# A fitted model's guesses for materials that may not exist (not simulated directly)

We ran ML-r2SCAN and r2SCAN+rVV10 on Rb4SiSnAs4S12 (P-4m2) and found that its low-frequency dielectric constant is 8.
When the point defect Mg_In in In₃Ru (P4₂/mnm) (at the chemical potential limit most favorable to the defect) is calculated with ML-r2SCAN with HSE06 band edges (remark: further charges may be stable), the defect formation energy at mid-gap is 0.5 eV.